crystal, symmetry, case, functional, remark, result
Nb3V3In2O10, I-42m, -, ML-r²SCAN, -, predicted band-gap energy 0.00 eV
MnThSe3, Cmcm, missing Se atom (VSe), ML-HSE06, further charges may be stable, E(0/−1) - E_VBM 1.46 eV
Ca4Nb2O9, P21/c, F on O's site, ML-HSE06, further charges may be stable, E(+1/0) - E_VBM 4.39 eV
Sr2GeS4, Ama2, (110) surface, ML-r²SCAN, -, IP 6.49 eV
In(101) deposited on C54-type TiSi2(111), -, -, ML-r2SCAN+rVV10, this method failed a lab check, W_sep 1.25 J m-2
K2Hf(PO4)2, P-3, -, ML-r²SCAN, -, G 25.2 GPa
Ti4SnGeN2, P63/mmc, -, ML-r²SCAN, -, direction-averaged coefficient of linear thermal expansion (CLTE) at 300 K 9.4 10⁻⁶/K
1L-ZrS2/TiN(100), -, -, ML-r2SCAN+rVV10, -, ideal work of separation (unrelaxed) 1.13 J m-2
Ag2InGa, R3m, -, ML-r²SCAN, -, G 18.2 GPa
Gd2MgTiO6, P21/c, -, "ML-r2SCAN+U, with HSE06's ε∞", -, total (electronic + ionic) dielectric constant 25.6
InGa7P8, F-43m, "interstitial In (In_i) diffusion, ion charge: 3, path: the easiest", ML-r2SCAN+rVV10 on a learned potential's paths, -, migration energy ΔE_m 0.87 eV
Ba2SrAs4, Fdd2, Te on As's site, ML-r2SCAN+rVV10 with HSE06 band edges, further charges may be stable, E(0/−1) - E_VBM 0.81 eV